Estimates for ideal, clean interfaces

Pm-3m Ti3AlN(100) on Fm-3m RbF(100) | ML-predicted r2SCAN+rVV10 (remark: this method failed a lab check: work of separation) | work of separation: 0.67 J/m²
cubic Fe(100) deposited on rhombohedral Ni₃Se₂(101̄1) | ML-predicted r2SCAN+rVV10 | work of separation: 2.52 J/m²
tetragonal TiAl(001) deposited on rhombohedral RbTmS₂(101̄1) | ML-predicted r2SCAN+rVV10 (remark: this method failed a lab check: work of separation) | work of separation: 1.69 J/m²
Pnma ZrPtGe(001) on P6222 NbSi2(10-11) | ML-predicted r2SCAN+rVV10 | work of separation: 3.3 J/m²
tetragonal Hf₅Te₄(100) deposited on cubic HoTl(110) | ML-predicted r2SCAN+rVV10 | work of separation: 1.23 J/m²
hexagonal Nb₅N₆(101̄0) deposited on face-centered cubic Pt(100) | ML-predicted r2SCAN+rVV10 | work of separation: 4.53 J/m²
D03-ordered Fe₃Al(100) deposited on tetragonal PdS(001) | ML-predicted r2SCAN+rVV10 (remark: this method failed a lab check: work of separation) | work of separation: 3.29 J/m²
tetragonal BaNb₇O₉(001) deposited on tetragonal V₃B₂(100) | ML-predicted r2SCAN+rVV10 | work of separation: 2.86 J/m²
hexagonal Nb₅N₆(101̄0) deposited on fcc Cu(110) | ML-predicted r2SCAN+rVV10 | work of separation: 3.02 J/m²
Pna21 MgSiN2(100) on I4/mmm Ca2ZnN2(110) | ML-predicted r2SCAN+rVV10 | work of separation: 1.2 J/m²
body-centered cubic Mo(111) deposited on hexagonal Tc(0001) | ML-predicted r2SCAN+rVV10 | work of separation: 4.69 J/m²
hexagonal Ti₂InN(0001) deposited on orthorhombic CaSO₄(001) | ML-predicted r2SCAN+rVV10 (remark: this method failed a lab check: work of separation) | work of separation: 0.92 J/m²
trigonal TiSe₂(0001) deposited on cubic CoSi₂(111) | ML-predicted r2SCAN+rVV10 | work of separation: 0.57 J/m²
P6222 NbGe2(10-10) on P3121 GeO2(10-11) | ML-predicted r2SCAN+rVV10 (remark: this method failed a lab check: work of separation) | work of separation: 2.41 J/m²
Fd-3m Si(111) on P6322 BaAl2O4(0001) | ML-predicted r2SCAN+rVV10 | work of separation: 1.71 J/m²
Imm2 Cu2SnTe3(010) on I4/mmm Ba2ZnN2(110) | ML-predicted r2SCAN+rVV10 (remark: this method failed a lab check: work of separation) | work of separation: 0.89 J/m²
cubic Ba₃SnO(100) deposited on cubic GaP(100) | ML-predicted r2SCAN+rVV10 (remark: this method failed a lab check: work of separation) | work of separation: 1.86 J/m²
cubic Mo₃Ga(110) deposited on cubic BaO(100) | ML-predicted r2SCAN+rVV10 (remark: this method failed a lab check: work of separation) | work of separation: 1.75 J/m²
P-3m1 PdTe2(0001) on R3m MoS2(0001) | ML-predicted r2SCAN+rVV10 (remark: this method failed a lab check: work of separation) | work of separation: 0.31 J/m²
face-centered cubic Al(111) deposited on rhombohedral Ag₃AsSe₃(112̄0) | ML-predicted r2SCAN+rVV10 (remark: this method failed a lab check: work of separation) | work of separation: 1.19 J/m²
tetragonal Pt₃Ge(112) deposited on B2 NdCd(100) | ML-predicted r2SCAN+rVV10 | work of separation: 4.19 J/m²
CuPd(110) bonded to HfC(110) | ML-predicted r2SCAN+rVV10 (remark: this method has passed no lab check, and failed one on pairs that react) | work of separation: 4.24 J/m²
hexagonal YCu₅(0001) deposited on hexagonal V₂AlC(0001) | ML-predicted r2SCAN+rVV10 | work of separation: 4.55 J/m²
Fe2P-type Pd₂Si(101̄0) deposited on body-centered cubic Ra(110) | ML-predicted r2SCAN+rVV10 | work of separation: 2.01 J/m²
orthorhombic Mo₂C(101) deposited on zircon-type ThSiO₄(100) | ML-predicted r2SCAN+rVV10 (remark: this method failed a lab check: work of separation) | work of separation: 1.72 J/m²
hexagonal Co(101̄1) deposited on face-centered cubic Pd(111) | ML-predicted r2SCAN+rVV10 | work of separation: 3.99 J/m²
MgCu2-type YPt₂(111) deposited on tetragonal FePd(101) | ML-predicted r2SCAN+rVV10 | work of separation: 3.47 J/m²
cubic CuI(110) deposited on orthorhombic inverse perovskite Sr₃SiO(100) | ML-predicted r2SCAN+rVV10 | work of separation: 0.64 J/m²
Ba(110) bonded to zinc blende-type BN(110) | ML-predicted r2SCAN+rVV10 (remark: this method failed its lab check) | work of separation: 1.34 J/m²
P4/mmm PdHg(110) on P-3m1 CaMg2As2(0001) | ML-predicted r2SCAN+rVV10 (remark: this method failed a lab check: work of separation) | work of separation: 1.18 J/m²
NaCl-type InTe(111) deposited on cubic CoSi₂(111) | ML-predicted r2SCAN+rVV10 | work of separation: 1.32 J/m²
orthorhombic K₂SO₄(100) deposited on tetragonal Cu₂HgGeS₄(103) | ML-predicted r2SCAN+rVV10 | work of separation: 0.47 J/m²